amorphous Si59Ta37Al4 oxide by ML-r²SCAN+rVV10 (remark: a learned potential made the glass) => Young's modulus 69 GPa
amorphous Ge11Se67Te22 by ML-r²SCAN+rVV10 (remark: a learned potential made the glass) => Young's modulus 14.6 GPa
amorphous Al59La41 oxynitride with 16% N by ML-r²SCAN+rVV10 (remark: a learned potential made the glass) => Young's modulus 104 GPa
non-crystalline In2O3–SnO2–Ga2O3 (41.7 mol% In2O3, 48.5 mol% SnO2, 9.8 mol% Ga2O3) by ML-r²SCAN+rVV10 (remark: a learned potential made the glass) => Young's modulus 116 GPa
amorphous Ga33Ge14Te53 by ML-r²SCAN+rVV10 (remark: a learned potential made the glass) => Young's modulus 32.5 GPa
non-crystalline (SnO2)0.804(La2O3)0.117(ZnO)0.078 by ML-r²SCAN+rVV10 (remark: a learned potential made the glass) => Young's modulus 110 GPa
amorphous Ga69As31 oxide by ML-r²SCAN+rVV10 (remark: a learned potential made the glass) => Young's modulus 87 GPa
non-crystalline Ge22Sb12Te39Se27 (at.%) by ML-r²SCAN+rVV10 (remark: a learned potential made the glass) => Young's modulus 19.2 GPa